| compound | method | remark | Young's modulus [GPa] |
|---|---|---|---|
| a-Si0.58Pb0.42O1.58 | ML-r2SCAN+rVV10 | a learned potential made the glass | 43.4 |
| amorphous Ge64Hf30C6 at 2.203 g/cm³ | ML-r2SCAN+rVV10 | a learned potential made the glass | 104 |
| melt-quenched amorphous Al16.4Zr9.5Hf6.1Ba6.1O61.9 | ML-r2SCAN+rVV10 | a learned potential made the glass | 107 |
| a-Sn0.56Al0.33Si0.11O1.835 | ML-r2SCAN+rVV10 | a learned potential made the glass | 133 |
| a-Al0.5Si0.3Sn0.2OxNy (N/(N+O) = 0.46) | ML-r2SCAN+rVV10 | a learned potential made the glass | 162 |
| a-Si–B (90 at.% Si and 10 at.% B, density 3.274 g/cm³) | ML-r2SCAN+rVV10 | a learned potential made the glass | 197 |
| a-K0.67Si0.33O0.995 | ML-r2SCAN+rVV10 | a learned potential made the glass | 33.1 |
| a-Al8B8S10Se74 | ML-r2SCAN+rVV10 | a learned potential made the glass | 14.5 |
| a-Te0.79Bi0.12Al0.09O1.895 | ML-r2SCAN+rVV10 | a learned potential made the glass | 45.2 |
| amorphous Zn50As28Sn22 oxide | ML-r2SCAN+rVV10 | a learned potential made the glass | 90 |
| a-In0.7Si0.17Mg0.08W0.05O1.62 | ML-r2SCAN+rVV10 | a learned potential made the glass | 98 |
| a-Ge0.48Ti0.43Ta0.09O2.045 | ML-r2SCAN+rVV10 | a learned potential made the glass | 72 |
| amorphous B44Si29Te27 oxide | ML-r2SCAN+rVV10 | a learned potential made the glass | 43.5 |
| a-Ti0.69Te0.31O2 | ML-r2SCAN+rVV10 | a learned potential made the glass | 82 |
| a-In0.74Sn0.16Mg0.05Ga0.05O1.555 | ML-r2SCAN+rVV10 | a learned potential made the glass | 113 |
| a-Nb0.43Ti0.3Te0.27O2.215 | ML-r2SCAN+rVV10 | a learned potential made the glass | 72 |
| a-Si0.53Al0.18Y0.17Zn0.12O1.705 | ML-r2SCAN+rVV10 | a learned potential made the glass | 85 |
| amorphous As60Sn27Zn8Ti5 oxide | ML-r2SCAN+rVV10 | a learned potential made the glass | 65 |
| a-In0.68Sn0.23Zr0.09O1.66 | ML-r2SCAN+rVV10 | a learned potential made the glass | 114 |
| amorphous Ag11S89 | ML-r2SCAN+rVV10 | a learned potential made the glass | 16.7 |
| a-Nb0.72La0.28O2.22 | ML-r2SCAN+rVV10 | a learned potential made the glass | 72 |
| a-Si0.55Pb0.45O1.55 | ML-r2SCAN+rVV10 | a learned potential made the glass | 42.7 |
| a-Si0.37W0.33Al0.3O2.18 | ML-r2SCAN+rVV10 | a learned potential made the glass | 51.4 |
| a-Si0.79Zn0.21O1.79 | ML-r2SCAN+rVV10 | a learned potential made the glass | 61 |
| a-Sn0.37Zn0.28Si0.25Ga0.1O1.67 | ML-r2SCAN+rVV10 | a learned potential made the glass | 99 |
| a-Al67N33 (density 2.403 g/cm³) | ML-r2SCAN+rVV10 | a learned potential made the glass | 176 |
| a-Hf0.83Zr0.1Mg0.07O1.93 | ML-r2SCAN+rVV10 | a learned potential made the glass | 150 |
| amorphous Al49Si28B23 oxynitride with 36% N | ML-r2SCAN+rVV10 | a learned potential made the glass | 145 |
| Al54Mo24W22 amorphous alloy | ML-r2SCAN | a learned potential made the glass; the modulus is about 15% above a fully relaxed glass's | 168 |
| amorphous Ta92Al8 oxide | ML-r2SCAN+rVV10 | a learned potential made the glass | 91 |
| a-Ge0.46Al0.35Si0.13Ga0.06O1.795 | ML-r2SCAN+rVV10 | a learned potential made the glass | 79 |
| Co24Sc76 amorphous alloy | ML-r2SCAN | a learned potential made the glass; the modulus is about 15% above a fully relaxed glass's | 56 |